Rough figures, taken from calculations and perturbed at random.

Note on tantalum hopping between interstitial positions in bixbyite indium oxide (Ia-3, q=+5) (remark: In r2SCAN a form with the displaced host atom further from the guest, or the host further rearranged, lies up to 1.2 eV below the lowest compact form): migration barrier in all three dimensions with approximate r²SCAN is about 1.27 eV.
Entry for vacancy-mediated fluorine diffusion on the oxygen sublattice in tetragonal tin monoxide (P4/nmm, q=+1): approximate HSE 2D migration barrier in the (0 0 1) plane = 1.64 eV.
In approximate r²SCAN, the energy barrier for migration along [0 0 1] associated with lithium hopping between interstitial positions in β-silicon nitride (P63/m, q=+1) is 0.18 eV.
The approximate HSE result for the migration barrier in all three dimensions of Zr migration by the interstitial mechanism in BN (F-43m, zinc-blende, charge +4) (remark: In r2SCAN a form with the displaced host atom further from the guest, or the host further rearranged, lies up to 0.6 eV below the lowest compact form) is 4.0 eV.
The approximate HSE prediction for the migration barrier in all three dimensions of Pt migration by the interstitial mechanism in CaF2 (Fm-3m, fluorite-type, charge +2) is about 2.5 eV.
The table lists the approximate HSE 2D migration barrier in the (0 0 1) plane for Pd migration by the interstitial mechanism in GaN (P63mc, wurtzite, charge +2, unpaired electrons: 2) (remark: If the spin changes on the way, to 0 unpaired electrons, the barrier in r2SCAN could be as low as 0.41 eV; If the spin changes on the way, to 0 unpaired electrons, the barrier in HSE06 could be as low as 0.44 eV) as about 0.43 eV.
We consider K migration by the interstitial mechanism in LaAlO3 (R-3c, rhombohedral, charge +1), for which the approximate r²SCAN migration barrier in all three dimensions is about 1.44 eV.
For vacancy-mediated carbon diffusion on the oxygen sublattice in rutile germanium dioxide (P42/mnm, q=0, unpaired electrons: 2) (remark: In HSE06 the form with 0 unpaired electrons is 0.08 eV lower, and its own barrier is 2.84 eV), the approximate r²SCAN migration barrier in all three dimensions is about 2.65 eV.
According to approximate r²SCAN, the 2D migration barrier in the (0 0 1) plane for vacancy-mediated aluminum diffusion on the gallium sublattice in wurtzite gallium nitride (P63mc, q=-3) equals about 1.72 eV.
